Calculated results with some random noise added

compound & symmetry & system & theory & remark & result \\
\hline
HfO2 & Pca21 & La on Hf's site next to interstitial H & approximate HSE06 & - & transition level for 0/-2 relative to the VBM 3.85 eV \\
monoclinic ZrO2 & - & complex of a single Si atom replacing Zr and one O atom in an interstitial position at nearest-neighbour separation & approximate HSE06 & - & pair binding energy at total charge 0 0.42 eV \\
α-Al2O3 & - & carbon on the oxygen site paired with carbon on the oxygen site & approximate HSE06 & a level of C_O–C_O may be missing & +1/0 charge-state transition energy above the VBM 3.79 eV \\
Hf0.5Zr0.5O2 in hafnia's polar orthorhombic form, with Hf and Zr in alternate (001) planes & - & C occupying one O site and the Sr-on-Hf substitution on neighbouring sites & approximate HSE06 & - & binding energy of the pair in charge state -4 -1.45 eV \\
4H-SiC & - & Si vacancy beside a V_Si vacancy & approximate HSE06 & v_Si–v_Si(-4) can rearrange into a lower defect; v_Si–v_Si(-4) may not be converged; v_Si can rearrange into a lower defect & binding energy of the -4 complex -1.42 eV \\
c-Si & - & Te_Si-H_i complex & approximate HSE06 & - & reaction energy gain for Te_Si(+2) + H_i(-1) → Te_Si–H_i(+1) 2.18 eV \\
MgO & Fm-3m & Na on Mg's site next to a vacancy of Mg & approximate HSE06 & - & binding energy for E_F pinned at mid-gap -1.02 eV \\
beta-Ga2O3 & C2/m & vacant O site next to Sn on the Ga sublattice & approximate HSE06 & - & equilibrium binding energy at the conduction band's bottom 0.65 eV \\
hafnon, HfSiO4 & - & 0 state of diffusing Ni interstitials & approximate r2SCAN & - & diffusion barrier (along [0 0 1]) 0.01 eV \\
wurtzite AlN & P63mc & single Al vacancy as a nearest neighbour of the Ca-on-Al substitution & approximate HSE06 & Ca_Al–v_Al(-4) may not be converged; Ca_Al–v_Al can rearrange into a lower defect & transition level for -3/-4 relative to the VBM 3.54 eV \\
diamond & - & Ge_C-C_i pair & approximate HSE06 & - & fixed-charge binding energy for Ge_C(0) + C_i(+1) → Ge_C–C_i(+1) 1.26 eV \\
α-quartz SiO2 & - & N_O-Na_i complex & approximate HSE06 & the host may rearrange around N_O–Na_i(-2); some electrons of N_O–Na_i(-2) may be the host's own & ε(0/-2) referenced to the valence band edge 7.58 eV \\
WS2 & P63/mmc & Co migration by the interstitial mechanism, bulk 2H, charge +1, unpaired electrons: 2 & approximate HSE06 & - & migration barrier (within the (0 0 1) plane) 0.24 eV \\
bulk 2H-MoS2 & - & rhenium replacing a molybdenum atom & approximate HSE06 & the donor level of Re_Mo is probably too deep; at or just beyond a band edge in HSE06 & transition level above valence band (0/-1) 1.61 eV \\
diamond-cubic Ge & - & interstitial Li atom as a nearest neighbour of one Al atom in place of a host Ge atom & approximate HSE06 & - & equilibrium binding energy at mid-gap 0.41 eV \\
InGaZnO4 & P2/m & one Sn atom in place of a host In atom immediately neighbouring one Zn atom in place of a host Ga atom, an ordered alloy & approximate HSE06 & - & pair binding energy for a Fermi level at the conduction band's bottom 0.56 eV \\
Rh & - & Pd_Rh-V_Rh pair, fcc & approximate r2SCAN & - & rate-limiting migration barrier (in all three dimensions) 1.71 eV \\
hexagonal La2O3 & P-3m1 & nearest-neighbor pair of a Si_La substitution and Si substituting for La & approximate HSE06 & - & binding energy for all-neutral constituents 1.13 eV \\
bulk hexagonal BN & - & interstitial Mn [0], unpaired electrons: 3 & approximate HSE06 & - & diffusion barrier (within the (0 0 1) plane) 0.53 eV \\
bixbyite In2O3 & Ia-3 & Hf_In-Zn_In complex & approximate HSE06 & - & charge-neutral pair binding energy 2.21 eV \\
zinc-blende InP & - & one Be atom in place of a host In atom with substitutional N on the P site as its nearest neighbour & approximate HSE06 & - & binding energy of the -1 complex -0.18 eV \\
wurtzite GaN & P63mc & nearest-neighbor pair of fluorine on the nitrogen site and cadmium substituting for gallium & approximate HSE06 & - & energy released by the reaction Cd_Ga(-1) + F_N(0) → Cd_Ga–F_N(-1) 0.52 eV \\